Values estimated by a neural network for materials that may not exist (not simulated directly)

When a neutral vacant O site in Sc2NbSbO8 (I-4, No. 82) (μ_O at the O-rich limit) is calculated with ML-r2SCAN, the defect formation energy without geometry optimisation is 4.36 eV.
When Sr2HfZrAs4 (P2/m) is calculated with ML-r2SCAN (remark: probably metallic, and in good metals electrons carry most of the heat), the amorphous limit of the lattice thermal conductivity is 0.677 W m-1 K-1.
When Y2NbRh9 (P4/mmm) is calculated with ML-r2SCAN, the elastic constant C13 is 158 GPa.
We ran ML-r2SCAN+rVV10 shifted to the HSE06 gap on Se7H3NO4Pb (P2_1/c, No. 14) and found that its birefringence at 589 nm is 0.26.
When a neutral vacant Sb site in Mg4Sb2O9 (P-3c1, No. 165) (μ_Sb at the Sb-rich limit) is calculated with ML-r2SCAN, the defect formation energy without geometry optimisation is 13.5 eV.
When In2Ag12Ir2WAu7 (P2/m, No. 10) is calculated with ML-r2SCAN, the √⟨v_F²⟩ is 6.83 ×10⁵ m/s.
When ZnInSbTe (R3m) is calculated with ML-r2SCAN+rVV10 and r2SCAN, the Fröhlich coupling constant α for electrons is 0.108.
When CaAgScSe3 (P21/m) is calculated with ML-r2SCAN, the estimated V(dE_g/dV) is 1.61 eV.